# Output of a DFT surrogate for real and hypothetical materials

According to ML-r2SCAN+rVV10, a-Al2O3–Ta2O5 (59 mol% Al2O3, 41 mol% Ta2O5) (remark: a learned potential made the glass) has a gravimetric density of 5.6 g/cm^3.
At the ML-r2SCAN+rVV10 level, amorphous La69Si13Zr9Mo9 oxide (remark: a learned potential made the glass) shows a gravimetric density of 5.8 g/cm^3.
According to ML-r2SCAN+rVV10, amorphous Zr58Zn30S12 oxide (remark: a learned potential made the glass) has a gravimetric density of 5.2 g/cm^3.
At the ML-r2SCAN+rVV10 level, amorphous Si61Ni26Zn9Sc4 oxide (remark: a learned potential made the glass) shows a gravimetric density of 3.0 g/cm^3.
At the ML-r2SCAN+rVV10 level, a-As7Te36Se57 (at.%) (remark: a learned potential made the glass) shows a gravimetric density of 4.9 g/cm^3.
At the ML-r2SCAN+rVV10 level, a-W0.52Y0.29B0.19O0.91N0.91 (remark: a learned potential made the glass) shows a gravimetric density of 6.7 g/cm^3.
According to ML-r2SCAN+rVV10, amorphous As52Te38Se10 (remark: a learned potential made the glass) has a gravimetric density of 5.2 g/cm^3.
According to ML-r2SCAN+rVV10, amorphous Ge27Sb7Si24Te42 (remark: a learned potential made the glass) has a gravimetric density of 4.9 g/cm^3.
At the ML-r²SCAN level, Ni44Cu32Zn24 metallic glass (at.%) (remark: a learned potential made the glass) shows a gravimetric density of 8.7 g/cm^3.
At the ML-r2SCAN+rVV10 level, amorphous Si54B30Zr16 oxide (remark: a learned potential made the glass) shows a gravimetric density of 2.6 g/cm^3.
According to ML-r2SCAN+rVV10, a-SiO2–Ta2O5 (75 mol% SiO2, 25 mol% Ta2O5) (remark: a learned potential made the glass) has a gravimetric density of 4.4 g/cm^3.
At the ML-r2SCAN+rVV10 level, a-Al2O3–Y2O3–TiO2 (43.6 mol% Al2O3, 38.2 mol% Y2O3, 18.2 mol% TiO2) (remark: a learned potential made the glass) shows a gravimetric density of 4.2 g/cm^3.
According to ML-r2SCAN+rVV10, amorphous Ge41Te43S16 (remark: a learned potential made the glass) has a gravimetric density of 4.9 g/cm^3.
According to ML-r2SCAN+rVV10, amorphous Ag8S92 (remark: a learned potential made the glass) has a gravimetric density of 2.6 g/cm^3.
At the ML-r2SCAN+rVV10 level, amorphous Na49Pb27Ti24 oxide (remark: a learned potential made the glass) shows a gravimetric density of 5.4 g/cm^3.
According to ML-r2SCAN+rVV10, a-Sn0.47Mg0.39Ba0.14O1.02N0.3 (remark: a learned potential made the glass) has a gravimetric density of 5.3 g/cm^3.